formula & theory & remark & work of separation [J/m²] \\
\hline
two-layer SnCl$_4$ & ML-r2SCAN+rVV10 & this method failed a lab check & 0.174 \\
two-layer ScBr$_3$ & ML-r2SCAN+rVV10 & this method failed a lab check & 0.179 \\
two-layer Bi$_2$Te$_2$Se & ML-r2SCAN+rVV10 & this method failed a lab check & 0.294 \\
two-layer CrBr$_2$ & ML-r2SCAN+rVV10 & this method failed a lab check & 0.207 \\
two-layer Zr$_2$PS$_2$ & ML-r2SCAN+rVV10 & this method failed a lab check & 0.327 \\
two-layer TaIrTe$_4$ & ML-r2SCAN+rVV10 & this method failed a lab check & 0.353 \\
2L-AgN2S2O6F6 & ML-r2SCAN+rVV10 & this method failed a lab check & 0.177 \\
bilayer AgSe2Cl & ML-r2SCAN+rVV10 & this method failed a lab check & 0.304 \\
two-layer InCl$_3$ & ML-r2SCAN+rVV10 & this method failed a lab check & 0.170 \\
bilayer Cr3Se4 & ML-r2SCAN+rVV10 & this method failed a lab check & 0.368 \\
bilayer VBr3 & ML-r2SCAN+rVV10 & this method failed a lab check & 0.202 \\
bilayer GePHO3 & ML-r2SCAN+rVV10 & this method failed a lab check & 0.261 \\